Output of a DFT surrogate for possibly hypothetical materials:

When the (001) surface of Er3NiSn2 (space group Pnma) is calculated with ML-r2SCAN+rVV10, the work function is 3.83 eV. We ran ML-DFT (PBEsol) on ZnRh5Y6 (001) (space group Immm, no. 71) and found that its work function is 3.35 eV.